Properties predicted by machine learning for known or invented materials (not calculations).

an ML model of a learned potential run on a-In0.17Si0.14Te0.08S0.61 finished: density = 3.11 g/cm³
an ML model of a learned potential run on a-Ga0.11Sb0.46Se0.43 finished: density = 5.45 g/cm³